Machine-learning estimates, not calculations

Task: estimate the ML-r2SCAN result for Ru interstitial with charge +2 in BAs (zinc-blende).
Answer: migration barrier 2.47 eV

Q: What does estimated r2SCAN give for Zr(i) in the +4 charge state in ZnTe (zinc-blende)?
A: The activation energy for migration is 1.62 eV.

Q: What does ML-predicted r2SCAN give for the Sr_Ga-V_Ga pair with charge -4 in Ga2O3 (β-phase)?
A: The long-range migration barrier is 2.39 eV.

Q: What does estimated r2SCAN give for C atom at an interstitial site in the 0 charge state in Si3N4 (P63/m) (β-phase)?
A: The rate-limiting migration barrier is 1.13 eV.

Q: What does surrogate r2SCAN give for I_int [-1] in ZrSiO4 (I41/amd) (zircon-type)?
A: The activation energy for migration is 0.33 eV.

Task: estimate the ML-estimated r2SCAN result for the +4 state of diffusing Nb interstitials in quartz-type GeO2.
Answer: diffusion barrier 1.17 eV

Q: What does ML-predicted r2SCAN give for the Ti interstitial in charge state 0 in ZrO2 (tetragonal)?
A: The energy barrier for diffusion (excluding formation) is 1.54 eV.

Task: estimate the ML-predicted r2SCAN result for the La interstitial in charge state +3 in CaF2 (Fm-3m) (fluorite-type).
Answer: hopping barrier for long-range diffusion 2.85 eV

Q: What does ML-r2SCAN give for Lu migration by the interstitial mechanism in LiTaO3 (R3c) (rhombohedral, charge +3)?
A: The energy barrier for diffusion (excluding formation) is 2.75 eV.

Q: What does ML-r2SCAN give for the Mn_N-V_N pair in TaN (P-6m2) (WC-type)?
A: The long-range migration barrier is 4.76 eV.

Q: What does ML-predicted HSE06 give for S(i)(-2) in AlAs (F-43m) (zinc-blende)?
A: The kinetic barrier to long-range diffusion is 1.31 eV.

Task: estimate the ML-estimated HSE06 result for diffusing Mn interstitials with charge +2 in SiGe (ordered zinc-blende).
Answer: migration barrier 0.75 eV

Q: What does ML-predicted HSE06 give for the Zn interstitial [+2] in Cu2O (Pn-3m) (cuprite)?
A: The migration barrier is 0.39 eV.

Q: What does estimated r2SCAN give for Hf interstitial in the +2 charge state in SiC (P63mc) (4H)?
A: The migration energy is 2.48 eV.

Q: What does estimated r2SCAN give for interstitially diffusing Al with charge +1 in ZnO (P63mc) (wurtzite)?
A: The rate-limiting migration barrier is 1.14 eV.

Task: estimate the ML-predicted r2SCAN result for W atom at an interstitial site in charge state +3 in SnO (tetragonal).
Answer: migration barrier 1.26 eV

Task: estimate the surrogate r2SCAN result for mobile interstitial Be [+2] in C (diamond-cubic).
Answer: kinetic barrier to long-range diffusion 1.12 eV

Q: What does ML-HSE06 give for mobile interstitial Br with charge +1 in La2O3 (P-3m1) (hexagonal)?
A: The migration energy is 1.17 eV.

Task: estimate the ML-predicted r2SCAN result for interstitial Ga with charge +3 in Si2N2O (Cmc21) (orthorhombic).
Answer: kinetic barrier to long-range diffusion 0.76 eV

Task: estimate the ML-estimated r2SCAN result for interstitial nitrogen diffusion in Al2O3 (R-3c) (corundum, charge -1).
Answer: migration barrier 1.86 eV

Task: estimate the ML-estimated r2SCAN result for mobile interstitial La in the +3 charge state in ZnSe (F-43m) (zinc-blende).
Answer: long-range migration barrier 1.28 eV

Task: estimate the ML-predicted r2SCAN result for mobile interstitial Na carrying total charge +1 in MgO (rock-salt).
Answer: activation energy for migration 1.07 eV

Q: What does ML-predicted r2SCAN give for the Sn interstitial, q = +1 in ZnS (F-43m) (zinc-blende)?
A: The kinetic barrier to long-range diffusion is 0.78 eV.

Q: What does ML-HSE06 give for the interstitial Br atom, q = +1 in BN (F-43m) (zinc-blende)?
A: The diffusion barrier is 2.6 eV.